Crystal	Symmetry	System	Method	Remark	Transition level above valence band (0/-1) [eV]
Li2W2O7	P-1, triclinic	hydrogen interstitial (H_i)	ML-r²SCAN with HSE06 band edges	further charges may be stable	4.72
La(SeO3)Cl	Pnma, orthorhombic	zirconium atom occupying a lanthanum lattice site (Zr_La)	ML-DD-RSH-CAM	further charges may be stable	5.40
Ag3Pb2Si3P6	I-43m, cubic	silver-site vacancy (V_Ag)	ML-HSE06	further charges may be stable	0.03
CaTi2O5	C2, monoclinic	calcium on the titanium site (Ca_Ti)	ML-r²SCAN with HSE06 band edges	further charges may be stable	0.96